Approximate values: calculated results with some random noise added.

Modelling substitutional Zn on the Ge site at the GaAs/Ge(001) interface (1.55×10¹⁴ atoms/cm²) with approximate DFT-HSE06, one finds that the dopant segregation energy (interface minus Ge bulk) is about -0.75 eV.
Evaluating the double donor level (2+/+) above E$_v$ for an Y dopant on an Al site complexed with a N self-interstitial in 2H-aluminum nitride with approximate DFT-HSE06 gives about 0.59 eV.
The Q (diffusion) obtained with approximate DFT-r2SCAN for diffusion of Mo-site vanadium via Mo vacancies in bcc molybdenum is 4.70 eV.
Evaluating the CBO (In$_{0.0625}$Al$_{0.125}$Ga$_{0.8125}$P$_{0.875}$Sb$_{0.125}$ − Ge) for the Ge/In$_{0.0625}$Al$_{0.125}$Ga$_{0.8125}$P$_{0.875}$Sb$_{0.125}$ interface, (110) orientation, at the in-plane lattice constant of Ge (remark: this method failed a lab check: barrier for electrons) with approximate HSE06 with spin–orbit coupling gives 0.38 eV.
For Mn migration by the interstitial mechanism in Ga2O3 (C2/m, β-phase, charge +2, unpaired electrons: 5), we find the approximate DFT-r2SCAN (2 0 $\bar{1}$) in-plane migration barrier (upper bound) to be 1.5 eV.
